ML estimates for possibly hypothetical materials (not first-principles results).

ML-r²SCAN + spin-orbit coupling run on CaGa2SnO6 in R-3 finished: valence-band spin-splitting coefficient α = 0.0000 eV Å
ML-r²SCAN+rVV10 shifted to the HSE06 gap run on C20In20Cl4CuN14 in P-1 finished: optical birefringence (λ → ∞) = 0.28
ML-r2SCAN meta-GGA run on RaSrF2 in R-3m finished: ρ0λ product = 89 ×10⁻¹⁶ Ω m²
ML-r2SCAN meta-GGA run on SrCu(SO3)2 in C2/c finished: largest phonon DOS gap = 185 1/cm
ML-r²SCAN+U run on Ba4Mn4VO3(PO4)(P2O7)3 in P1 finished: estimated band gap including spin-orbit coupling = 1.25 eV
ML-r²SCAN+rVV10 with HSE06 band edges run on SrTl2S4 in Fddd, sulfur on the thallium site (STl), at the chemical potential limit most favorable to the defect (remark: further charges may be stable) finished: formation energy E_f of the defect with charge +2 for a Fermi level at the top of the valence band = 0.06 eV
ML-r2SCAN meta-GGA run on CeRh3Si2 in P6/mmm finished: AU = 0.087
ML-r²SCAN+rVV10 run on C12H18N2O2 in P2_1/c finished: energy difference between the first and second conduction bands = 0.00 eV